Surrogate-model predictions

formula, symmetry, system, functional, remark, result
indium phosphide (InP), -, Te_P–V_In, ML-HSE06, shallow levels aren't counted, (1-/2-) charge transition level above the VBM 0.71 eV
2H-molybdenum disulphide, -, Cu_Mo–P_S, estimated HSE06, shallow levels aren't counted, (1-/2-) charge transition level above the VBM 0.69 eV
wurtzite ZnO, P63mc, interstitial C next to interstitial Mn, estimated HSE06, shallow levels aren't counted, (2+/1+) charge transition level above the VBM 1.33 eV
IGZO (InGaZnO4), "P2/m, No. 10", "Lu_Zn–V_In, long-range-ordered alloy", estimated HSE06, shallow levels aren't counted, (1+/1-) charge transition level above the VBM 1.05 eV
silicon (Si), -, Pd_Si–Zn_Si, ML-estimated HSE06, shallow levels aren't counted, (0/1-) charge transition level above the VBM 0.93 eV
monoclinic zirconium dioxide, "P2_1/c, No. 14", Ga_Zr–Na_Zr, estimated HSE06, shallow levels aren't counted, (2-/4-) charge transition level above the VBM 2.15 eV
monoclinic hafnia, -, Ca_Hf–I_O, ML-predicted HSE06, shallow levels aren't counted, (6+/5+) charge transition level above the VBM 0.15 eV
4H-silicon carbide, "P6_3mc, No. 186", Cd_Si–Si_C, estimated HSE06, shallow levels aren't counted, (1+/0) charge transition level above the VBM 0.87 eV